Estimates, from a fitted model

For each compound: ML-estimated thermal conductivity k [W/(cm K)]; ML-estimated enthalpy of formation from the elements [eV/atom]
Mg$_{2}$Ge$_{0.7}$Si$_{0.3}$: 0.0388, -0.33
Mg$_{6}$Nd$_{2}$Ti$_{4}$O$_{17}$: 0.0253, -3.3
Ag$_{0.375}$Cu$_{0.375}$Tl$_{0.2}$AlTe$_{2}$: 0.0124, -0.46
HgCl3N3O4: 0.0104, -0.21
Ag4I3Br: 0.00195, -0.35
cubic Sm$_{3}$Ga$_{5}$S$_{12}$ [Ia-3d, no. 230]: 0.0195, -1.5
HgFe$_{2}$Se$_{4}$: 0.0202, -0.34
SnCl$_{4}$: 0.0125, -1.1
Nd2Cd2I: 0.094, -0.80
Lu$_{0.7}$Ti$_{0.3}$CoSb: 0.0482, -0.71
V$_{5}$Si$_{0.3}$B$_{2.7}$: 0.393, -0.67
Ir$_{0.94}$Sn$_{0.06}$O$_{2}$: 0.73, -0.9
SeMgSb: 0.0243, -0.8
LiSr$_{9}$MnAs$_{7}$O$_{28}$: 0.0205, -2.5
Mg$_{2}$Ge$_{0.83}$Si$_{0.17}$: 0.0397, -0.34
CF$_{2}$: 0.0353, -1.4
MgSnAs$_{2}$: 0.056, -0.37
Rb$_{2}$Zr$_{3}$Ti$_{2}$TeO$_{14}$: 0.0152, -2.9
Na$_{3}$MgAg$_{3}$Se$_{4}$: 0.0054, -0.8
Ba2AlNbSe6: 0.0053, -1.5
Cd$_{2.73}$Al$_{0.036}$Fe$_{0.144}$N$_{2}$: 0.0442, 0.15
Nb$_{2}$Lu$_{2}$O$_{7}$F$_{2}$: 0.0205, -3.5
Cs4Dy3Cr2Sc3O17: 0.0161, -3.0
cubic Hg$_{0.9}$Zn$_{0.1}$Te [F-43m, no. 216]: 0.0101, -0.19